Properties predicted by machine learning (not first-principles results)

| crystal | symmetry | method | average phonon frequency [cm^-1] |
|---|---|---|---|
| monoclinic cesium chlorochromate (CsCrO3Cl) | P2_1/c, monoclinic | ML-r2SCAN meta-GGA | 314 |
| tetragonal NaCuIn2S4 | I-4, tetragonal | ML-r2SCAN meta-GGA | 187 |
| tetragonal Sr2AgCuBa4 | P4/mmm, tetragonal | ML-r2SCAN meta-GGA | 67 |
| tetragonal MgCdTe2 | P-4m2, tetragonal | ML-r2SCAN+rVV10 | 131 |
| triclinic LaNiSb | P1, triclinic | ML-r2SCAN meta-GGA | 117 |
| K2NaRhH6 | P-3m1 | ML-r2SCAN meta-GGA | 675 |
| La2Te3 | Fddd | ML-r2SCAN+rVV10 | 95 |
| cubic Mg3NF3 | Pm-3m, cubic | ML-r2SCAN meta-GGA | 341 |
| HoInO3 | Pnma | ML-r2SCAN meta-GGA | 306 |
| hexagonal YbBi3 | P6_3/mmc, hexagonal | ML-r2SCAN meta-GGA | 66 |
| orthorhombic Y4N2Te3 | Pnma, orthorhombic | ML-r2SCAN+rVV10 | 207 |
| Ba2Zn3Cd5Te10 | P41 | ML-r2SCAN+rVV10 | 99 |
| orthorhombic ditungsten carbide (W2C) | Pbcn, orthorhombic | ML-r2SCAN meta-GGA | 311 |
| monoclinic Rb3AcCoBi4O10 | C2/m, monoclinic | ML-r2SCAN+U | 227 |
| monoclinic Ca5Zr4Cr2C2N15 | C2, monoclinic | ML-r2SCAN meta-GGA | 424 |
| rhombohedral Sr2Al6In4Ge | R3m, rhombohedral | ML-r2SCAN meta-GGA | 154 |
| orthorhombic Hf4InC2 | Cmcm, orthorhombic | ML-r2SCAN meta-GGA | 245 |
| GeRuSnO6 | C2/c | ML-r2SCAN+U | 403 |
| orthorhombic LiHSO3 | P2_12_12_1, orthorhombic | ML-r2SCAN meta-GGA | 672 |
| rhombohedral BiTl2ScO6 | R3, rhombohedral | ML-r2SCAN+U | 265 |
| SnSi2O5 | P21/c | ML-r2SCAN meta-GGA | 482 |
| cubic Zr3Al3C | Fd-3m, cubic | ML-r2SCAN meta-GGA | 258 |
| triclinic Ti7GeO16 | P1, triclinic | ML-r2SCAN meta-GGA | 403 |
| rhombohedral BaSr3Cu2 | R-3m, rhombohedral | ML-r2SCAN meta-GGA | 82 |
| NiPdF6 | R-3 | ML-r2SCAN+U | 315 |
| monoclinic RbAgSeO4 | P2_1/c, monoclinic | ML-r2SCAN meta-GGA | 303 |
| orthorhombic LuPaNCl3O5 | Pnma, orthorhombic | ML-r2SCAN+rVV10 | 368 |
| orthorhombic rubidium orthovanadate (Rb3VO4) | Pnma, orthorhombic | ML-r2SCAN meta-GGA | 274 |
| orthorhombic PbCu3Mn2O8Cl2 | Ibam, orthorhombic | ML-r2SCAN meta-GGA | 329 |
| tetragonal BaTiTeO6 | I4mm, tetragonal | ML-r2SCAN meta-GGA | 368 |
| rhombohedral TaNb2CrAs6O24 | R3, rhombohedral | ML-r2SCAN+U | 418 |
| monoclinic Cu3NiO4(O2) | C2/c, monoclinic | ML-r2SCAN+U | 382 |